Estimated by a model fitted to DFT

| compound | system | theory | pair binding energy (EF = Ev + Eg/2, positive if bound) [eV] |
|---|---|---|---|
| m-HfO2 | Si–Na defect pair (Si(Hf)–Na(i)) | ML-predicted DFT-HSE06 | 0.88 |